ML estimates (not calculations).

* Pt2PdIn in I4/mmm, no. 139: ML-r²SCAN wavelength of the reflectance dip 565 nm
* BaZn7Ge2 in Cmmm: ML-r²SCAN wavelength of the reflectance dip 637 nm